At the ML-DFT (r2SCAN) level, La3Al6Sn4Ir2Pd3 [P2/m] shows an interband imaginary permittivity ε″ at 0.75 eV of 36.0.
According to ML-r²SCAN+rVV10, Rb₃NbTe₄ [Pnma, #62] has a magnetization M of 0.000 μB/atom.
At the ML-DFT (r2SCAN) level, FeAg4P2 [Cmmm] shows a density of states at the Fermi level of 0.300 per eV per atom.
At the ML-DFT (r2SCAN) level, Sc₂SbI₂ [P3̄m1, #164] shows a density of states at the Fermi level of 0.408 per eV per atom.